* Ti₃Sb/InAlAs₂ (001) Schottky contact: ML-r2SCAN with HSE06 band edges (remark: this method failed a lab check) Schottky barrier height for electrons 0.48 eV
* Rh3Se8 on InP(001): ML-r2SCAN with HSE06 band edges (remark: this method failed a lab check) Schottky barrier height for electrons 0.38 eV
* Pd₅B₂/CdTe (110) Schottky contact: ML-r2SCAN with HSE06 band edges (remark: this method failed a lab check) Schottky barrier height for electrons 0.23 eV
* Ru₂B₃/N-terminated diamond (100) Schottky contact: ML-r2SCAN with HSE06 band edges (remark: this method failed a lab check) Schottky barrier height for electrons 3.25 eV